Estimated by a model fitted to DFT

{"formula": "baddeleyite-type hafnium(IV) oxide", "case": "strontium-manganese pair (Sr_Hf–Mn_Hf)", "xc": "surrogate HSE06", "remark": "shallow levels aren't counted", "trap level Et − Ev (3−/4−) [eV]": 3.53}